CuMoO3 (space group R-3), neutral Cu vacancy, Cu-rich / ML-r2SCAN / defect formation energy 0.13 eV
Mo2CoIr3 (space group I41md), neutral Co vacancy, Co-rich / ML-r2SCAN / defect formation energy 2.11 eV
Fr2CsInF6 (space group Fm-3m), neutral vacancy on the Cs sublattice, Cs-rich limit / ML-r2SCAN / defect formation energy 6.93 eV
YFO (YFeO3) (space group Pnma), neutral vacancy on the Fe sublattice, Fe-rich limit / ML-r2SCAN / defect formation energy 6.51 eV
Rh4AuZnGa2 (space group P4/mmm), neutral Rh vacancy, Rh-rich / ML-r2SCAN / defect formation energy 0.81 eV
Hg2Cd2BeTe5 (space group I-4m2), neutral vacancy on the Hg sublattice, Hg-rich limit / ML-r2SCAN+rVV10 / defect formation energy 1.21 eV
ScAgTe2 (space group P-3m1), neutral vacancy on the Ag sublattice, Ag-rich limit / ML-r2SCAN+rVV10 / defect formation energy -0.19 eV
Sc2GeN (space group P63/mmc), neutral N vacancy, N-rich / ML-r2SCAN / defect formation energy 5.16 eV
BaCaFe4O8 (space group P-31m), neutral vacancy on the O sublattice, O-rich limit / ML-r2SCAN+U / defect formation energy 4.01 eV
TiRu2O6 (space group P-421m), neutral vacancy on the Ti sublattice, Ti-rich limit / ML-r2SCAN / defect formation energy 9.67 eV
CaLaPb2O6 (space group Pmn21), neutral vacancy on the O sublattice, O-rich limit / ML-r2SCAN / defect formation energy 1.50 eV
Zn4CdSi2N6 (space group R3m), neutral vacancy on the N sublattice, N-rich limit / ML-r2SCAN / defect formation energy 1.43 eV
erbium oxysulphide (Er2O2S) (space group P4/mmm), neutral vacancy on the S sublattice, S-rich limit / ML-r2SCAN / defect formation energy 5.02 eV
ordered ZnTe0.875S0.125 (space group F-43m), neutral vacancy on the S sublattice, S-rich limit / ML-r2SCAN+rVV10 / defect formation energy 3.83 eV
Ca3Ta4O12 (space group Im-3m), neutral vacancy on the Ca sublattice, Ca-rich limit / ML-r2SCAN / defect formation energy 1.41 eV
BiYS2 (space group C2/c), neutral vacancy on the S sublattice, S-rich limit / ML-r2SCAN+rVV10 / defect formation energy 2.81 eV
Fe6Co5Zn (space group Cm), neutral Co vacancy, Co-rich / ML-r2SCAN / defect formation energy 1.89 eV
IrIn3 (space group P42/mnm), neutral In vacancy, In-rich / ML-r2SCAN / defect formation energy 1.07 eV
MgGa2C2 (space group P21/m), neutral vacancy on the C sublattice, C-rich limit / ML-r2SCAN / defect formation energy 1.03 eV
Hf2ZnGe (space group P21/m), neutral vacancy on the Hf sublattice, Hf-rich limit / ML-r2SCAN / defect formation energy 3.10 eV
Cs4Y9VIn3Se22 (space group Cc), neutral vacancy on the Se sublattice, Se-rich limit / ML-r2SCAN / defect formation energy 1.76 eV
Ba2MgTeO6 (space group Pna21), neutral vacancy on the O sublattice, O-rich limit / ML-r2SCAN / defect formation energy 3.31 eV
SrMgSbF (space group P4/nmm), neutral vacancy on the Mg sublattice, Mg-rich limit / ML-r2SCAN / defect formation energy 2.89 eV
CZGeSe (Cu2ZnGeSe4) (space group Pmn21), neutral vacancy on the Se sublattice, Se-rich limit / ML-r2SCAN / defect formation energy 2.15 eV